A fitted model's guesses (not calculations)

Rh(111) on TaC(110) (rock salt structure)
functional: ML-r2SCAN+rVV10
equilibrium interface separation deq: 1.99 Å

CsNpF6 (No. 64)
functional: ML-r²SCAN
DFT+SOC formation energy: -3.57 eV per atom

Ba6V5O15 (R32)
functional: ML-r2SCAN+U and HSE06
ωLO,max: 808 cm⁻¹

Sr2Ca2P2S (No. 139)
functional: ML-r2SCAN+rVV10 shifted to the HSE06 gap
predicted optical absorption onset relative to Eg: 0.205 eV

Ca5Y6 (No. 65)
functional: ML-r²SCAN
reflectance (λ = 633 nm): 60.9 %

Na3Sc(InO3)2 (No. 14)
functional: ML-r²SCAN
mdh*: 8.2 m_0

La3Ga6Cu6Pd2Au4 (No. 166)
functional: ML-r²SCAN
predicted Eg (with SOC): 0.00 eV

TeNbAu4 (No. 47)
functional: ML-r²SCAN
minimum Drude plasma frequency over polarization directions: 2.49 eV

La6S2N (No. 14)
functional: ML-r2SCAN+rVV10
E_coh per atom: 5.38 eV per atom

Co2RuY3 (No. 123)
functional: ML-r²SCAN
elastic stiffness C44: 43.9 GPa

Sr2YMg5Sc2Bi10 (No. 99)
functional: ML-r2SCAN+rVV10
real dielectric function ε1(633 nm): 12.2

Ti8In4Ni3H24Pt (No. 42)
functional: ML-r²SCAN
E_coh per atom: 3.35 eV per atom

ScZn contact to c-BN (110)
functional: ML-r2SCAN with HSE06 band edges
remark: this method failed a lab check
EF − Ev at the interface: 2.75 eV

PbSiF6 (No. 15), evaluated at temperature T = 300 K
functional: ML-r²SCAN
κ_lat (grain size 100 nm): 1.17 W/m-K

BaCaSiO4 (No. 11)
functional: ML-r²SCAN
θD: 320 K

Sr2V2CdSnSe3O5 (No. 156)
functional: ML-r2SCAN+rVV10 shifted to the HSE06 gap
refractive index at 589 nm: 2.48

YRh2Ge (No. 194)
functional: ML-r²SCAN
product of bulk resistivity and mean free path (ρ0λ) along the optimal axis: 13.6 ×10⁻¹⁶ Ω m²

Na2Ba2Se3 (C2/m)
functional: ML-r2SCAN+rVV10
energy difference between the first and second conduction bands: 0.73 eV

Ca4Se3S (No. 160)
functional: ML-r2SCAN+rVV10 and r2SCAN
maximum shear piezoelectric charge constant: 27.1 pC/N

Y3Sc4TiIn (No. 35)
functional: ML-r²SCAN
elastic stiffness C12: 35 GPa

BaTh2Mg (No. 99)
functional: ML-r²SCAN
D(EF): 1.02 per eV per atom

LiAlP2S6 (No. 15)
functional: ML-r2SCAN+rVV10
elastic stiffness C13: 8 GPa

BSb (P63mc)
functional: ML-r²SCAN
maximum shear piezoelectric charge constant: 1.47 pC/N

Sr2Pd4Ag3Ge (No. 115)
functional: ML-r2SCAN+rVV10
minimum Drude plasma frequency over polarization directions: 3.12 eV